These calculated values have been blurred a little, so none is exact

approximate HSE06 gives the first-neighbour pair formed by the H interstitial and interstitial H in monoclinic HfO2 a binding energy (positive if they attract) (H_i(+1) + H_i(+1) → H_i–H_i(+2)) of 0.03 eV.

approximate HSE06 predicts that an Al atom occupying a B site next to a vacant N site in bulk hexagonal BN has a Fermi-level-dependent binding energy at the valence band's top of 2.32 eV.

approximate HSE06 gives C on Al's site next to C on Al's site in α-Al2O3 (space group R-3c) (remark: the host may rearrange around C_Al–C_Al(0); C_Al–C_Al(0) may not be converged) an equilibrium binding energy at mid-gap of 3.74 eV.

approximate HSE06 gives a nearest-neighbor pair of a vacant Ti site and a Nb_Ti substitution in tetragonal SrTiO3 (remark: sensitive to the host's soft mode; the perfect host can distort, which the reference lacks; the host may rearrange around Nb_Ti–v_Ti(0); Nb_Ti–v_Ti can rearrange into a lower defect; the host may rearrange around v_Ti(0); v_Ti can rearrange into a lower defect) a E_B (neutral) of 1.8 eV.

approximate HSE06 predicts that Al replacing a Ti atom paired with Nb on the Ti site in rutile TiO2 (remark: sensitive to the host's soft mode) has a binding energy (attraction positive) for Al_Ti(-1) + Nb_Ti(0) → Al_Ti–Nb_Ti(-1) of -0.18 eV.

approximate HSE06 predicts that substitutional Ca on the Zr sublattice paired with F in place of one O atom in baddeleyite (ZrO2) (remark: the host may rearrange around Ca_Zr–F_O(+1); the host may rearrange around Ca_Zr(0)) has an energy released by the reaction Ca_Zr(0) + F_O(+1) → Ca_Zr–F_O(+1) of 1.13 eV.

approximate HSE06 gives a single Sb atom replacing Si paired with the Sb-on-Si substitution at nearest-neighbour distance in zinc-blende SiGe (space group F-43m) (an ordered alloy) a binding energy with the Fermi level at mid-gap of -0.4 eV.

approximate HSE06 gives Sn at a Si site paired with an O_i interstitial in alpha-quartz SiO2 a binding energy (Fermi level at the conduction band's bottom) of -0.93 eV.

approximate HSE06 predicts that an extra, interstitial O atom beside F in place of one O atom in bixbyite Y2O3 (remark: F_O–O_i(-1) has rearranged away from the named sites) has a pair binding energy for a Fermi level at the conduction band's bottom of 0.75 eV.

approximate HSE06 gives a vacancy on the Ca sublattice with a single O atom replacing F as its nearest neighbour in fluorite CaF2 (remark: O_F–v_Ca(+1) can rearrange into a lower defect; the host may rearrange around O_F–v_Ca(+1); O_F–v_Ca can rearrange into a lower defect; the host may rearrange around O_F(+1); the host may rearrange around v_Ca(0)) a binding energy associated with O_F(+1) + v_Ca(0) → O_F–v_Ca(+1) of 2.88 eV.

approximate HSE06 predicts that tin on the gallium site next to zinc at a gallium site in wurtzite GaN has a binding energy (positive if they attract) (between neutral defects) of 3.04 eV.

approximate HSE06 predicts that an Al atom occupying a Si site paired with substitutional S on the Si sublattice in c-Si has a binding energy with pair and constituents neutral of 2.18 eV.

approximate HSE06 predicts that the first-neighbour pair formed by the Ta-on-Hf substitution and the Al_Zr substitutional defect in HfZrO4 (space group Pc) (an ordered alloy) has a E_B (neutral) of 4.06 eV.

approximate DFT-HSE06 predicts that a defect pair of a vanadium-on-Si substitution and a Ge-on-Si substitution in 4H-SiC (space group #186) has a binding energy (positive if they attract) (Ge_Si(0) + vanadium_Si(-1) → Ge_Si–vanadium_Si(-1)) of 0.08 eV.

approximate HSE06 gives a vacancy on the O site paired with the Si vacancy in orthorhombic Si2N2O (remark: v_Si can rearrange into a lower defect) a binding energy of the complex formed via v_O(0) + v_Si(0) → v_O–v_Si(0) of 2.82 eV.

approximate HSE06 gives Si at a C site paired with a C vacancy in diamond a binding energy of the pair in charge state 0 of 5 eV.

approximate HSE06 gives the Sb-on-Ge substitution in the first coordination shell of a single P atom replacing Ge in diamond-cubic Ge (space group Fd-3m) a fixed-charge binding energy (q = 0) of 0.26 eV.

approximate HSE06 gives a nearest-neighbor pair of an extra, interstitial H atom and Na on the Mg site in MgO (space group Fm-3m) an equilibrium binding energy at the conduction band's bottom of 0 eV.

approximate HSE06 gives Te on P's site next to a vacancy of Ga in zinc-blende GaP (remark: v_Ga can rearrange into a lower defect) a E_B (neutral) of 3.03 eV.

approximate HSE06 predicts that a single O vacancy as a nearest neighbour of the Al-on-Sn substitution in rutile SnO2 (space group P42/mnm) has a binding energy for E_F pinned at mid-gap of 1.06 eV.

approximate HSE06 gives the O monovacancy and Hf at a site normally held by La on neighbouring sites in hexagonal La2O3 (space group P-3m1) (remark: a level of v_O(-1) may be missing) an energy lowering upon pairing, Hf_La(-1) + v_O(-1) → Hf_La–v_O(-2) of 0.13 eV.

approximate HSE06 predicts that Be in place of one In atom next to a H_i interstitial in ZB InP has a neutral-state association energy of 2.03 eV.

approximate HSE06 predicts that Al substituting for Si paired with an O_i interstitial in beta-Si3N4 has a fixed-charge binding energy for Al_Si(0) + O_i(0) → Al_Si–O_i(0) of 0.54 eV.

approximate HSE06 predicts that a vacancy on the In sublattice as a nearest neighbour of Hf at a site normally held by In in InGaZnO4 (space group P2/m) (an ordered alloy) (remark: Hf_In–v_In can rearrange into a lower defect) has a binding energy (positive if they attract) (Fermi level at mid-gap) of 1.59 eV.

approximate HSE06 predicts that substitutional O on the Se site adjacent to an empty W lattice site in bulk 2H-WSe2 has a binding energy (positive if they attract) (between neutral defects) of 1.11 eV.

approximate HSE06 gives the nearest-neighbour configuration of the Sc-on-Al substitution and a single Ti atom replacing Al in wurtzite AlN a complex binding energy with E_F at mid-gap of -0.25 eV.

approximate HSE06 gives S on As's site next to Te on As's site in CuAu-I ordered InGaAs2 (an ordered alloy) a binding energy (Fermi level at the valence band's top) of -0.46 eV.

approximate HSE06 predicts that a complex of the Mg-on-Ga substitution and an empty Ga lattice site at nearest-neighbour separation in beta-Ga2O3 (remark: Mg_Ga–v_Ga(+1) can rearrange into a lower defect; the host may rearrange around Mg_Ga–v_Ga(+1); Mg_Ga–v_Ga can rearrange into a lower defect; v_Ga(+1) can rearrange into a lower defect; the host may rearrange around v_Ga(+1); v_Ga can rearrange into a lower defect) has a binding energy for Mg_Ga(0) + v_Ga(+1) → Mg_Ga–v_Ga(+1) of 0.43 eV.